Machine-learning estimates, not calculations

I4/mcm Mo5Ge3(101) on P4/mbm YB4(110)
functional: surrogate r²SCAN+rVV10
work of separation: 3.3 J/m²

Fm-3m HgPo(100) on Fm-3m BaTe(100)
functional: surrogate r²SCAN+rVV10
remark: this method failed a lab check: work of separation
work of separation: 0.56 J/m²

α-Ga (001) deposited on TiO2 (100) (P42/mnm)
functional: surrogate r²SCAN+rVV10
remark: this method failed a lab check: work of separation
work of separation: 0.47 J/m²

cubic ScSb (100) deposited on cubic HfRu (110)
functional: surrogate r²SCAN+rVV10
work of separation: 2.41 J/m²

CsCl-type HoHg (100) deposited on cubic NbC (100)
functional: surrogate r²SCAN+rVV10
work of separation: 2.8 J/m²

hexagonal Co (10-10) deposited on orthorhombic CrB (010)
functional: surrogate r²SCAN+rVV10
work of separation: 5.02 J/m²

Cmcm ZrSi2(010) on Pm-3m K3AuO(100)
functional: surrogate r²SCAN+rVV10
remark: this method failed a lab check: work of separation
work of separation: 1.22 J/m²

kagome CoSn (10-10) deposited on orthorhombic Pt2Ge3 (001)
functional: surrogate r²SCAN+rVV10
work of separation: 2.36 J/m²